* a-Al0.67Si0.33O0.698N0.645: ML-r²SCAN+rVV10 (remark: a learned potential made the glass) density ρ 3.04 g/cc
* Cd0.5625Mg0.4375S0.5Se0.5/HgxCd1−xS (x = 0.25) heterojunction (substrate: GaAs(110)): ML-HSE06+SOC (remark: this method failed a lab check) CBO (Hg0.25Cd0.75S relative to Cd0.5625Mg0.4375S0.5Se0.5) -0.78 eV
* a-Si0.9La0.1O1.1N0.567: ML-r²SCAN with HSE06's shift (remark: a learned potential made the glass; this method failed a lab check) estimated Eg (Tauc) 5.25 eV
* triclinic C7H11Cl3O (P-1): ML-r²SCAN+rVV10 electron band mass 5.7 m_e
* monoclinic Cu2CdSiS4 (Pc), Ca replacing Cd (Ca_Cd), defect formation energy minimized over growth conditions: ML-r²SCAN with HSE06 band edges (remark: further charges may be stable) formation energy for EF in the middle of the band gap 0.56 eV
* trigonal CaMg2S3 (P-3m1): ML-r2SCAN B0 72 GPa
* (109)-oriented tetragonal YCo2GeP surface (I4mm): ML-PBEsol workfunction 4.05 eV
* (100)-oriented monoclinic YZr3O6 surface (C2/m): ML-r²SCAN+rVV10 workfunction 2.90 eV